Source of all values: a machine-learned model estimating the named method's output, not calculations or measurements. Some random noise has been added.

In this work, the pair binding energy (energy of the isolated neutral defects minus that of the neutral pair) for the nearest-neighbour configuration of the Cl_i defect and Li substituting for B in cubic BN at the ML-HSE06 level is about 4.8 eV.
The value we adopt for the ML-HSE06 pair binding energy of a complex of the Fe_i defect and one Hf atom in an interstitial position at nearest-neighbour separation in zinc-blende ZnS (remark: all defects neutral) is about 2.3 eV.
ML-HSE06 defect-pair binding energy for the 1NN complex of substitutional Au on the Ga site with the Ga vacancy in GaN (remark: all defects neutral): about 1.1 eV.
ML-HSE06 predicts the pairing energy (isolated neutral defects minus neutral pair, positive if bound) for Ga2O3 with the P-on-O substitution sitting right next to one Al atom in an interstitial position to be 1.90 eV.
Density functional theory with ML-HSE06 puts the binding energy (separated minus paired, all defects neutral) for a single Fe atom replacing W and an adsorbed Li atom side by side in monolayer WSe2 at 1.85 eV.
As for a defect pair in SiO2 with one Re atom in place of a host Si atom next to N at a site normally held by O, the pair binding strength (energy by which the neutral pair lies below its separate neutral constituents) with ML-HSE06 comes out at 3.6 eV.
The ML-HSE06 prediction for the binding energy (drop in energy from two distant neutral defects to one neutral pair) of the nearest-neighbour pair of Y occupying one N site and a single P atom replacing O in Si2N2O (Cmc21) is 2.26 eV.
The ML-HSE06 result for the pairwise binding energy of the nearest-neighbour pair of C at an interstitial site and the Fe_i defect in MoS2 (P63/mmc) (remark: all defects neutral) is about 1.9 eV.
The ML-HSE06 binding energy (neutral pair relative to its separate neutral parts, positive if bound) for wurtzite BeO containing a single Ni interstitial and Zn at a site normally held by Be as nearest neighbours is 1.0 eV.
We consider a complex of Ag at an interstitial site and an interstitial Mo atom at nearest-neighbour separation in litharge-type SnO, for which the ML-HSE06 complex binding energy (sum of the two neutral formation energies minus that of the neutral pair) is 0.0 eV.
System: the C-on-N substitution immediately neighbouring a single N interstitial in BN (F-43m) (remark: all defects neutral); functional: ML-HSE06; defect-pair binding energy: about 2.8 eV.
Entry for a pair of adjacent defects in Si2N2O (Cmc21) comprising the S-on-O substitution and interstitial vanadium: ML-HSE06 binding energy (cost of moving the two defects far apart, all species neutral) = about 0.4 eV.
Going by ML-HSE06, the pairing energy (isolated neutral defects minus neutral pair, positive if bound) for a pair of adjacent defects in HfSiO4 (I41/amd) comprising a single Ga atom replacing Si and one Ti atom in an interstitial position should be 6.6 eV.
For the pairing energy (isolated neutral defects minus neutral pair, positive if bound) of Sb at a site normally held by O immediately neighbouring substitutional Na on the Ga site in Ga2O3, ML-HSE06 yields 4.1 eV.
